Surrogate-model predictions

estimated r2SCAN+rVV10 gives NdTe(100) grown on Nb5Se4(100) an interfacial work of separation of 0.54 J/m^2.
estimated r2SCAN+rVV10 predicts that P42/mnm IrO2(110) on Cmcm LaRh(001) has an interfacial work of separation of 3.32 J/m^2.